Predictions of a model fitted to DFT for possibly hypothetical materials (not simulated directly).

At the ML model of the study of adsorption in HSE06 (starting from r²SCAN's structures) level, HfNi2B2 (112) (space group I4/mmm) shows an energy of oxygen adsorption with the Heyd–Scuseria–Ernzerhof (HSE06) functional of -1.42 eV.
According to an ML model of the study of adsorption in HSE06 (starting from r²SCAN's structures), LaScCoAg3Sn3B (151) (space group Cmmm) has an energy of hydrogen adsorption with the Heyd–Scuseria–Ernzerhof (HSE06) functional of -0.54 eV.
At the ML-r²SCAN level, the (10-10) surface of Mg5Ag (space group P-6m2) shows a r²SCAN ΔE_ads(H) of -0.19 eV.
According to an ML model of the study of adsorption in HSE06+D4 (starting from r²SCAN's structures), marcasite CrSb2 (221) has an oxygen adsorption energy E_ads at the HSE06-D4 level of 0.13 eV.
According to an ML model of the study of adsorption in HSE06 (starting from r²SCAN's structures), YVO4 (100) (space group I4_1/amd) has a ΔE_ads(NH3) at the HSE06 level of -0.94 eV.
At the ML-RPBE level, Ba2SnGeN4 (10-1) (space group Cm) shows a ΔE_O (RPBE) of 0.72 eV.
At the ML model of the study of adsorption in HSE06+D4 (starting from r²SCAN's structures) level, DyMgCu4 (10-11) (space group R3) shows a ΔE_ads(CO) at the HSE06-D4 level of -1.62 eV.
At the ML-r²SCAN level, Y3Mg2Ru (111) (space group Cmmm) shows a r²SCAN ΔE_ads(O) of -3.28 eV.
At the ML model of the study of adsorption in HSE06 (starting from r²SCAN's structures) level, Sr3WTe5 (321) (space group I4/mcm) shows an energy of fluorine adsorption with the Heyd–Scuseria–Ernzerhof (HSE06) functional of -1.19 eV.
At the ML-r²SCAN level, SmTcIn (11-21) (space group P-62m) shows a ΔE_CO* (r2SCAN) of -2.71 eV.
According to an ML model of the study of adsorption in HSE06+D4 (starting from r²SCAN+rVV10's structures), Hf2ThO6 (010) (space group Pbcn) has a ΔE_ads(CO) at the HSE06-D4 level of -0.53 eV.
At the ML-RPBE level, BeMgSn2As4 (100) (space group I-4) shows a ΔE_H (RPBE) of 0.07 eV.
At the ML model of the study of adsorption in HSE06+D4 (starting from r²SCAN's structures) level, Ni3Se4 (50-1) (space group C2/m) shows a nitrogen adsorption energy E_ads at the HSE06-D4 level of 2.08 eV.
According to ML-RPBE, the (312) surface of Ba2AgSbO6 (space group I4/m) has a ΔE_O (RPBE) of 2.54 eV.
At the ML model of the study of adsorption in HSE06 (starting from r²SCAN's structures) level, KNb2CS2 (01-13) (space group P-3m1) shows a ΔE_ads(OH) at the HSE06 level of -0.86 eV.
According to ML-r²SCAN, PdS2 (0001) (space group P-3m1) has a ΔE_OH* (r2SCAN) of 1.27 eV.